Machine-learning estimates, not calculations

Compound; Theory; Work of separation [J/m²]
LaRh (010)/TiN (100) stack; surrogate r2SCAN+rVV10; 1.23
PtSe2 (0001)/BaAg5 (0001) stack; surrogate r2SCAN+rVV10; 1.03